ML estimates for possibly hypothetical materials (not simulated directly):

Task: estimate the ML-HSE06 + SOC result for the Ge0.46875Si0.53125/Ge0.28125Si0.71875 heterojunction on Si0.75Ge0.25(001).
Answer: estimated band gap Eg of Si0.71875Ge0.28125 1.01 eV

Q: What does ML-HSE06 + SOC give for the Ga0.875In0.125As/Al0.125In0.875As heterojunction on In0.625Al0.375P(001)?
A: The estimated band gap Eg of In0.875Al0.125As is 0.64 eV.

Task: estimate the ML-HSE06 + SOC result for the Ga0.6875In0.3125As/Ga0.75Al0.25As heterojunction on GaP(001).
Answer: estimated band gap Eg of Al0.25Ga0.75As 1.56 eV

Q: What does ML-HSE06 + SOC give for the In0.75Ga0.25As0.5625P0.4375/AlSb0.5625As0.4375 heterojunction on InP(001)?
A: The estimated band gap Eg of AlAs0.4375Sb0.5625 is 1.48 eV.

Q: What does ML-HSE06 + SOC give for Si0.6875Ge0.3125/Si0.78125Ge0.21875 on Si0.5Ge0.5(001)?
A: The estimated band gap Eg of Si0.78125Ge0.21875 is 0.87 eV.

Q: What does ML-HSE06 + SOC give for the In0.125Al0.6875Ga0.1875N/Ga0.6875Al0.3125N heterojunction on ZnO(0001)?
A: The estimated band gap Eg of Al0.3125Ga0.6875N is 3.52 eV.

Task: estimate the ML-HSE06 + SOC result for the MgTe0.625S0.375/Al0.375In0.625As heterojunction on GaSb(001).
Answer: estimated band gap Eg of In0.625Al0.375As 0.84 eV

Q: What does ML-HSE06 + SOC give for the Ga0.875In0.125As/GaSb0.3125P0.6875 heterojunction on In0.125Al0.875As(001)?
A: The estimated band gap Eg of GaP0.6875Sb0.3125 is 1.35 eV.

Q: What does ML-HSE06 + SOC give for the Al0.4375In0.5625As/Ga0.8125Al0.1875As heterojunction on InP(001)?
A: The estimated band gap Eg of Al0.1875Ga0.8125As is 0.88 eV.

Q: What does ML-HSE06 + SOC give for Zn0.25Cd0.3125Mg0.4375S/InAs0.25P0.75 on GaAs(001)?
A: The estimated band gap Eg of InAs0.25P0.75 is 1.13 eV.

Q: What does ML-HSE06 + SOC give for the Al0.8125In0.1875N/Ga0.875Al0.125N heterojunction on GaN(0001)?
A: The estimated band gap Eg of Al0.125Ga0.875N is 3.50 eV.

Task: estimate the ML-HSE06 + SOC result for the Si0.5625Ge0.40625Sn0.03125/Sn heterojunction on Si0.09375Ge0.90625(001).
Answer: estimated band gap Eg of Sn 0.398 eV

Task: estimate the ML-HSE06 + SOC result for ZnSe/In0.0625Ga0.9375As0.6875Sb0.3125 on GaAs(001).
Answer: estimated band gap Eg of In0.0625Ga0.9375As0.6875Sb0.3125 0.81 eV

Q: What does ML-HSE06 + SOC give for the ZnO/Ga0.8125In0.1875N heterojunction on ZnO(0001)?
A: The estimated band gap Eg of In0.1875Ga0.8125N is 2.30 eV.

Q: What does ML-HSE06 + SOC give for the InP/In0.6875Al0.125Ga0.1875As0.75Sb0.25 heterojunction on Ge(001)?
A: The estimated band gap Eg of In0.6875Al0.125Ga0.1875As0.75Sb0.25 is 0.465 eV.

Task: estimate the ML-HSE06 + SOC result for the Ga0.375In0.625As/In0.625Al0.3125Ga0.0625As heterojunction on In0.425Ga0.575As(001).
Answer: estimated band gap Eg of In0.625Al0.3125Ga0.0625As 1.04 eV